Hf3ZrAg2 [Cm], (001) surface / ML-r2SCAN / vacuum work function 4.00 eV
(1 0 0) HgZn4Se5 surface [I-4m2, no. 119] / ML-r2SCAN / surface energy per unit area 0.36 J m-2
amorphous Sb59Ti32Sr9 oxynitride with 18% N / ML-HSE06 (remark: a learned potential made the glass) / predicted band gap including tail states 3.02 eV
non-crystalline zirconium-arsenic-tellurium (11 at.% Zr, 19 at.% As and 70 at.% Te) / ML-r²SCAN with HSE06's shift (remark: a learned potential made the glass; this method failed a lab check) / predicted band gap energy by the Tauc method 0.73 eV
film of Ni (001) on rock salt-type HfC (110) / ML-r²SCAN+rVV10 (remark: this method failed a lab check) / work of separation (WoS) 4.70 J m-2
MgZnO2 [Pmc21, no. 26], substitutional Al on the Zn site / ML-HSE06 (remark: further charges may be stable) / (0/1+) CTL above the VBM 3.82 eV
(1 0 1) InAl3 surface [P4/mmm, no. 123] / ML-r2SCAN / vacuum work function 4.04 eV
Ni5AtPt4 [P4/mmm, no. 123] / ML-r2SCAN / formation energy per atom -0.03 eV per atom
non-crystalline Zr-Y-O (cation ratio Zr:Y = 65:35) / ML-r2SCAN (remark: a learned potential made the glass) / static k value 22.2
Ga6Ru6OsP [R-3] / ML-r2SCAN / bulk modulus B 230 GPa
amorphous Zn43N24Ge20Si13 oxide / ML-r²SCAN+rVV10 (remark: a learned potential made the glass) / formation energy per atom -1.86 eV per atom
Y4Na7O16 [P-1, no. 2] / ML-r2SCAN / m_h* 11.2 m₀